Surrogate-model predictions

crystal & method & remark & work of separation [J/m²] \\
\hline
P42/mnm MoO2(100) on C2/m In2Si2O7(010) & estimated r2SCAN+rVV10 & this method failed a lab check: work of separation & 0.55 \\
Imma Ca$_3$GeO(121) on R$\bar{3}$m MgAl$_2$Se$_4$(0001) & estimated r2SCAN+rVV10 & - & 0.47 \\
Ni(111)/Si$_2$N$_2$O(010) (sinoite structure) interface & estimated r2SCAN+rVV10 & this method failed its lab check & 2.46 \\
P6$_3$/mmc Mg(10$\bar{1}$0) on I4$_1$/amd ScPO$_4$(110) & estimated r2SCAN+rVV10 & this method failed a lab check: work of separation & 0.63 \\
P63/mmc Ti3AlC2(0001) on P4/mmm FePt(001) & estimated r2SCAN+rVV10 & - & 4.84 \\
I4/mmm Pt2Si(112) on P63/mmc Tm(0001) & estimated r2SCAN+rVV10 & - & 4.42 \\
Cmcm ScGe(001) on Fm$\bar{3}$m Ni(100) & estimated r2SCAN+rVV10 & - & 3.6 \\
Pb(111) on GeO2(110) (rutile structure) & estimated r2SCAN+rVV10 & this method failed a lab check: a work of adhesion's change between two substrates & 0.72 \\